Tm<sub>2</sub>Ir<sub>9</sub>B<sub>6</sub> (P6/mmm, no. 191), Ir–B antisite pair, charge: 0 | ML-r2SCAN | site-exchange energy for two neighboring atoms: 3.2 eV
amorphous S<sub>44</sub>Ge<sub>40</sub>Ga<sub>13</sub>As<sub>3</sub> | ML-HSE06 (remark: a learned potential made the glass) | estimated electronic gap not counting tail states: 1.9 eV
Bi2GeSe4 (Cm), (11-2) surface, from the bulk band edges | ML-r2SCAN+rVV10 | ionization energy: 5.0 eV
Mg<sub>2</sub>Pd<sub>2</sub>Zn (Immm, no. 71) | ML-r2SCAN | estimated band gap E<sub>g</sub>: 0.0 eV